1. orthorhombic Pt4Mg (space group Imma, No. 74): ML-DFT (r2SCAN) estimated band gap 0.00 eV
2. monoclinic Pd8Sn2Se (space group C2/m, No. 12): ML-r2SCAN+D4 estimated band gap 0.00 eV
3. RhIr2Pt6 (space group Fmmm): ML-DFT (r2SCAN) estimated band gap 0.00 eV
4. orthorhombic Si3AsCl (space group Pca21, No. 29): ML-r2SCAN+rVV10 estimated band gap 1.32 eV